Estimates, from a fitted model

For each compound: ML-estimated characteristic Debye temperature [K]; ML-estimated formation enthalpy [eV/atom]; ML-estimated shear modulus [GPa]; ML-estimated room-temperature thermal conductivity [W m⁻¹ K⁻¹]; ML-estimated melting temperature T_m [K]
NdNi2CCl2 (space group I4/mmm): 278 -1.1 29 4.49 1168
HfTlS2: 174 -1.3 22 7.7 1494
NbZn7Si2Ni2Ag3: 321 -0.21 55 22.3 1145
B2Mn2.66Ni0.06Rh4.94 (space group P4/mbm): 362 -0.42 90 14.6 1667
MoFeO2: 429 -1.5 61 8.7 1730
RbTbBP2HO9: 430 -2.8 36 1.45 1303
GaAg3: 208 -0.05 25 97 930
(NH4)2Cd2(TeO4)3: 260 -1.0 15 0.83 689
Na0.8Ca0.2Cu3Ru4O12: 532 -1.2 80 6.3 1454
La0.5Nd0.5FeAsO0.85: 313 -1.9 45 2.70 1761
Sr2CuAs2: 272 -1.0 33 2.00 1468
LuO12RbV4: 325 -2.6 25 2.45 1366
ZrTc: 327 -0.40 60 62 2210
NbHfVZrPt: 267 -0.53 62 13.6 1849
SrBi1.5Sb0.5Pt: 176 -0.75 24 8.4 1280
TiCo4Sb4Pt2S5: 324 -0.57 56 2.30 1342